Approximate values: calculated results with some random noise added.

For the highest TS energy among impurity hops for As migration by the vacancy mechanism in AlN (P63mc, wurtzite, on N's site, paired with a vacancy of N, charge +1), the approximate r2SCAN meta-GGA value is about 3.4 eV.
Based on approximate r2SCAN meta-GGA, the E_seg,min for a solid solution of copper in cobalt at a temperature of 650 K is estimated at -0.26 eV.
The binding energy of the complex (> 0 is attractive) for O(S)^{×} + W(Mo)^{×} → (O(S)-W(Mo))^{×} for oxygen substituting for sulfur paired with tungsten substituting for molybdenum (O(S)–W(Mo)) in molybdenite (molybdenum(IV) sulfide) (P6_3/mmc, No. 194), according to approximate r2SCAN meta-GGA, is about 0.12 eV.
The rigid work of separation for Nb3Ti on an a-HfO2 substrate (remark: a learned potential made the glass), according to approximate r2SCAN meta-GGA, is 3.04 J m⁻².
Our approximate r2SCAN+rVV10 estimate of the separation work for a film of tetragonal TiAlN2(001) [rock salt (100)] on rhombohedral AgScO2(01-12) (remark: this method failed a lab check: work of separation) is about 1.64 J m⁻².
When sulfur substituting for oxygen paired with zirconium substituting for hafnium (S(O)–Zr(Hf)) in baddeleyite-type hafnium dioxide (remark: S_O–Zr_Hf(+6) has rearranged away from the named sites; S_O–Zr_Hf(+6) may not be converged) is treated with approximate r2SCAN meta-GGA, the (+6/+4) defect level above the top of the valence band is 0.6 eV.
In the case of 1L-PtSe2/1L-WTeS, the conduction band step from the bottom layer to the top layer from approximate r2SCAN+rVV10 with HSE06 band edges is about 0.31 eV.
If approximate HSE06 hybrid DFT is used for aluminum substituting for zinc paired with an oxygen vacancy (Al(Zn)–V(O)) in wurtzite zinc(II) oxide, the resulting binding energy of the complex (> 0 is attractive) for neutral defects is about -1.45 eV.
What does approximate r2SCAN meta-GGA give for the rigid work of separation of SnTa on an a-ZrO2 substrate (remark: a learned potential made the glass)? about 0.57 J m⁻².
Going by approximate r2SCAN+rVV10 with HSE06 band edges, the electron Schottky barrier for W(110) deposited on PbWO4(101) (scheelite type) should be about 1.7 eV.
Within the approximate r2SCAN meta-GGA approximation, the metastable (+4/+3) defect level above the top of the valence band for a sulfur vacancy paired with a sulfur vacancy (V(S)–V(S)) in zinc-blende ZnS takes the value 0.8 eV.
The conduction band step from the substrate to the film obtained with approximate r2SCAN+rVV10 with HSE06 band edges for R-3m KSmS2(10-14) on P-4m2 Si3Ge(210) [diamond structure (310)] (remark: 4f levels left out) is about 1.09 eV.
We consider magnesium substituting for silicon paired with an oxygen vacancy (Mg(Si)–V(O)) in α-quartz silicon dioxide, for which the approximate HSE06 hybrid DFT (+1/0) defect level below the bottom of the conduction band is 6.4 eV.
If approximate HSE06 hybrid DFT is used for arsenic substituting for nitrogen paired with a nitrogen self-interstitial (As(N)–N(i)) in wurtzite gallium(III) nitride, the resulting binding energy of the complex (> 0 is attractive) for As(N)^{×} + N(i)^{•} → (As(N)-N(i))^{•} is -0.40 eV.
When Y on Al's site next to interstitial H in alpha-Al2O3 (R-3c) is treated with approximate HSE06 hybrid DFT, the metastable (0/−1) defect level below the bottom of the conduction band is about 4.08 eV.
The approximate dielectric-dependent hybrid + spin-orbit coupling functional places the conduction band step from the first layer to the second layer for the interface of BiAlO3 with LaAlO3, pseudomorphic on LaAlO3(001) (remark: this method failed a lab check: barrier for electrons) at 1.66 eV.
In this work, the conduction band step from the bottom layer to the top layer for 1L-GeS/1L-WSi2N4 at the approximate r2SCAN+rVV10 with HSE06 band edges level is -0.14 eV.
For the binding energy of the complex (> 0 is attractive) for Ge(Si)^{×} + V(C)^{×} → (Ge(Si)-V(C))^{×} for germanium substituting for silicon paired with a carbon vacancy (Ge(Si)–V(C)) in 4H-carborundum, the approximate HSE06 hybrid DFT value is about 0.7 eV.
